These calculated values have been blurred a little, so none is exact

Calculations on a nearest-neighbor Si_Y–Va_Y pair in cubic Y₂O₃ with approximate HSE (remark: the host may rearrange around Si_Y–v_Y(-4); Si_Y–v_Y(-4) may not be converged) yield a transition level ε(2-/4-) measured from the VBM of 5.37 eV. Calculations on a nearest-neighbor Zn_Ga–Liᵢ pair in beta-Ga₂O₃ with approximate HSE yield a transition level ε(+/0) measured from the VBM of 0.66 eV. With approximate HSE, we obtain for Al on Si's site next to Si on Hf's site in HfSiO4 (space group I41/amd) (remark: Al_Si–Si_Hf can rearrange into a lower defect) a transition level ε(0/-) measured from the VBM of 0.91 eV. Calculations on a nearest-neighbor Ba_Hf–Sn_Hf pair in monoclinic HfO₂ with approximate HSE yield a transition level ε(-/2-) measured from the VBM of 1.77 eV. With approximate HSE, we obtain for a nearest-neighbor Be_Si–Sc_Si pair in 4H-SiC (remark: Be_Si–Sc_Si can rearrange into a lower defect) a transition level ε(2-/3-) measured from the VBM of 2.05 eV. With approximate HSE, we obtain for N on O's site next to Ti on Hf's site in HfZrO4 (space group Pc) (an ordered alloy) a transition level ε(-/2-) measured from the VBM of 4.52 eV. With approximate HSE, we obtain for a nearest-neighbor Nb_Zr–Sr_Zr pair in baddeleyite (ZrO₂) (remark: the host may rearrange around Nb_Zr–Sr_Zr(+1)) a transition level ε(+/-) measured from the VBM of 1.09 eV. With approximate HSE, we obtain for a nearest-neighbor C_O–Hf_Si pair in α-quartz SiO₂ (space group No. 154) (remark: C_O–Hf_Si(+1) may not be converged; the host may rearrange around C_O–Hf_Si(+1)) a transition level ε(+/0) measured from the VBM of 3.02 eV. Calculations on a nearest-neighbor Ga_As–Sn_Ga pair in cubic GaAs with approximate HSE (remark: Ga_As–Sn_Ga(+1) can rearrange into a lower defect; Ga_As–Sn_Ga(0) can rearrange into a lower defect) yield a transition level ε(+/0) measured from the VBM of 0.37 eV. Calculations on a nearest-neighbor Ag_Zn–Va_O pair in wurtzite ZnO (space group No. 186) with approximate HSE yield a transition level ε(2+/+) measured from the VBM of -0.09 eV. With approximate HSE, we obtain for Y on Zr's site next to interstitial H in ZrSiO4 (space group I41/amd) a transition level ε(0/2-) measured from the VBM of 5.55 eV. Calculations on a nearest-neighbor Al_Si–In_Si pair in diamond cubic Si with approximate HSE yield a transition level ε(0/-) measured from the VBM of 0.61 eV. With approximate HSE, we obtain for Sn on Si's site in beta-Si3N4 (space group P63/m) a transition level ε(0/2-) measured from the VBM of 4.61 eV.